Estimates, from a fitted model

Columns: ML-estimated Debye temperature Θ_D [kelvins]; ML-estimated thermal conductivity [W/(m K)]
Na4La2SmP22 | 320 1.58
SrZn3Se12Ru4 (Im-3) | 256 1.31
O3OsRb | 305 4.85
Ca2S | 330 27.5
AlNi5Tl | 329 19.5
FePd2Sb2 | 227 11.6
Tm0.05Y0.95Re2SiC | 344 13.2
Rh0.6Ni0.4 | 452 81
Pb1.89Bi0.11Pd | 156 14.3
CeGa2Al2 | 316 20.4
Te13Sr | 149 1.39
Ba0.2Sr0.8SeO3 | 302 1.36
Y0.3Fe1.7O3 | 571 6.1
AlCdF6Rb | 322 1.89
Co2Sb0.95Ge0.05 | 326 9.9
NiPTe4 | 168 5.3